Properties predicted by machine learning for known or invented materials (not simulated directly):

Task: estimate the ML-r2SCAN+rVV10 result for the CrB-type NiB(110)/tetragonal InGaP₂(112) [zincblende (110)] interface.
Answer: interface dipole barrier -0.04 eV

Q: What does ML-r2SCAN+rVV10 give for LiBr (space group Fm3̄m)?
A: The F_vib including zero-point energy at 298 K is -32 meV/atom.